1. Sc in Co at 650 K: ML-r2SCAN ΔG_seg at grain boundaries -0.79 eV